Estimated by a model fitted to DFT

zinc-blende GaAs, interstitial F directly beside one Be atom in place of a host Ga atom
functional: surrogate HSE06
Fermi-level-dependent binding energy at mid-gap: -0.22 eV

alpha-Al2O3 in R-3c, P_O substitutional defect and substitutional Sn on the Al site on neighbouring sites
functional: ML-predicted HSE06
remark: shallow levels aren't counted
transition level above valence band (0/-2): 6.43 eV

4H-SiC in P63mc, Bi_Si-Cl_Si complex
functional: estimated HSE06
E_B (neutral): 1.25 eV

HfZrO4 in Pc, first-neighbour pair formed by Mg occupying one Zr site and the Zn_Hf substitutional defect, an ordered alloy
functional: ML-predicted HSE06
remark: shallow levels aren't counted
position of the 0/-1 level above the VBM: 1.2 eV

ZrSiO4 in I41/amd, single Zr vacancy next to substitutional Mo on the Zr site
functional: surrogate HSE06
binding energy (positive if they attract) (Fermi level at the valence band's top): -1.11 eV

HfO2 in Pca21, complex of W substituting for Hf and Ti on the Hf sublattice at nearest-neighbour separation
functional: ML-HSE06
remark: shallow levels aren't counted
location of ε(0/-1) above the valence band edge: 3.77 eV

diamond cubic Si in Fd-3m, Mn atom at an interstitial site beside a Be atom occupying a Si site
functional: surrogate HSE06
binding energy at E_F = the valence band's top: 2.1 eV

rutile TiO2, Be atom occupying a Ti site paired with O substituting for Ti
functional: estimated HSE06
remark: shallow levels aren't counted
transition level for -1/-2 relative to the VBM: 1.29 eV

zincite (ZnO), Be interstitial next to the Cu-on-Zn substitution
functional: ML-estimated HSE06
remark: shallow levels aren't counted
+2/+1 level, VBM-referenced: 1.31 eV

baddeleyite (zirconium dioxide), vanadium interstitial complexed with Mn incorporated on the Zr sublattice
functional: ML-predicted HSE
remark: shallow levels aren't counted
transition level above valence band (-2/-3): 5.11 eV

β-Ga2O3, single Ca atom replacing Ga immediately neighbouring the Y-on-Ga substitution
functional: ML-predicted HSE06
binding energy (positive if they attract) (Fermi level at mid-gap): 0.01 eV

zinc-blende SiGe, Sr substituting for Ge paired with the Zn_Si substitutional defect at nearest-neighbour distance, an ordered alloy
functional: estimated HSE06
complex binding energy for total charge 0: 1.61 eV